A fitted model's guesses for possibly hypothetical materials (not calculations):

At the ML-DFT (r2SCAN) level, zinc indium selenide in #82 shows a hole eff. mass of 0.70 m_e.

At the ML-r2SCAN+rVV10 level, C12H12F2O3 in #2 shows a hole eff. mass of 11.5 m_e.

At the ML-DFT (r2SCAN) level, LuO3Sc in #148 shows a hole eff. mass of 2.80 m_e.

According to ML-DFT (r2SCAN), MgO4Rh2 in #227 has a hole eff. mass of 4.0 m_e.

According to ML-r2SCAN+U, BaMnO4Sr in #107 has a hole eff. mass of 2.02 m_e.

According to ML-r2SCAN+rVV10, BaEr2Se4 in #62 has a hole eff. mass of 0.72 m_e.

According to ML-r2SCAN+rVV10, Zr(HVO4)2·H2O in #14 has a hole eff. mass of 7.3 m_e.

At the ML-DFT (r2SCAN) level, Ca2O6TeZn in #146 shows a hole eff. mass of 3.5 m_e.